Estimates, from a fitted model

Columns: ML-estimated microhardness [GPa]; ML-estimated formation enthalpy [eV per atom]; ML-estimated bulk modulus [gigapascals]; ML-estimated volume per atom [Å^3]; ML-estimated melting temperature T_m [kelvin]
Mn2Ge (Fddd): 5.1 -0.17 87 13.64 1200
FeCrPd: 2.19 -0.04 151 13.47 1500
Ba0.0006Cu0.01Bi0.01Te1.98Ir0.93Pt0.0294S0.04: 2.37 -0.30 84 23.8 1500
O3I4: 1.59 -0.27 15.2 26.6 480
SiRu15: 5.8 -0.06 317 13.53 2300
BiTi3S5: 2.91 -1.33 62 19.91 1600
WY2B6 (Pbam): 22.2 -0.67 209 10.94 2700
NbIn3O7: 7.9 -2.20 164 12.22 1900
Ti0.25Nb0.75C0.964: 27.4 -0.82 287 10.87 3600
AlCrNiRh: 5.4 -0.44 180 12.95 1700
AgCu2AsS4: 2.41 -0.21 71 19.60 930
ordered HfSn0.5Si0.5: 5.9 -0.69 134 19.52 2000
Rh3YSb: 4.60 -0.78 158 17.15 1700
WSrO3: 9.8 -2.58 192 12.68 2100
ErB4Co (Pbam): 19.5 -0.64 208 9.51 2200
Mn2.15Cu0.03Ir4.97B2: 6.6 -0.34 263 12.33 1800